A fitted model's guesses for known or invented materials.

At the ML-r2SCAN+rVV10 level, PtTe2(0001) [P-3m1]/ZrO2(001) [P4_2/nmc] (remark: this method failed a lab check) shows a work of separation of 0.3 J/m².
At the ML-r2SCAN+rVV10 with HSE06 band edges level, the Ta2Si(211) [I4/mcm]/CuInTe2(001) [I-42d] contact (remark: this method failed a lab check) shows an electron barrier of 0.6 eV.
According to ML-r2SCAN, a (11-20) slab of Tm6Mg2Ir7Pt (space group R3) has a work function of 3.5 eV.
According to ML-r2SCAN+rVV10 with HSE06 band edges, the Na3OCl(110) [Pm-3m]/GeTe(111) [Fm-3m] heterojunction has a valence offset (film less substrate) of -2.0 eV.
According to ML-HSE06, Sr2ScRuO6 (space group P2_1/c) has an electronic permittivity of 5.2.
At the ML-r2SCAN with hybrid band edges level, the Si–a-Ho0.6Si0.4O1.7 interface (remark: a learned potential made the glass; this method failed a lab check; 4f levels left out) shows an electron barrier of 2.1 eV.
At the ML-r2SCAN level, Ba3LiCaTi3PtO7 (space group I4/mmm) shows a predicted band gap of 0.0 eV.
According to ML-PBEsol, In7Rh3C3 (space group Im-3m) has a shear modulus of 56 GPa.
According to ML-r2SCAN, ScTa63N64 (space group Fm-3m) has a formation energy of -1.0 eV/atom.
According to ML-r2SCAN, CsYbP2O7 (space group P-1) has a hole mass of 20 m_e.
According to ML-r2SCAN, a-Si17.6La15.1Ti3.2O64.2 (remark: a learned potential made the glass) has a formation energy of -3.3 eV/atom.
At the ML-r2SCAN+rVV10 level, NaMg3Zn4GaS9 (space group P2_1) shows a shear modulus of 23 GPa.
According to ML-r2SCAN, ThPt2As (space group Pnma) has a formation energy of -1.1 eV/atom.
According to ML-r2SCAN+rVV10, In(101) bonded to X2 oxyorthosilicate-structured Y2SiO5(−111) (remark: this method failed a lab check) has a work of separation of 0.7 J/m².
At the ML-r2SCAN level, Cs3OsH7 (space group Fmm2) shows a mean electron effective mass of 0.9 m_e.
At the ML-HSE06 level, Zn2In2NbN5 (space group Pna2_1) shows a predicted band gap of 2.4 eV.